Estimated by a model fitted to DFT

crystal & theory & remark & W$_{sep}$ [J/m2] \\
\hline
L21 Co$_{2}$FeAl(100) on a trigonal SrMg$_{2}$Sb$_{2}$(0001) substrate & estimated r2SCAN+rVV10 & this method failed a lab check: work of separation & 2.1 \\
trigonal Ag$_{2}$F(01$\bar{1}$1) on a hexagonal Zn(0001) substrate & estimated r2SCAN+rVV10 & - & 1.2 \\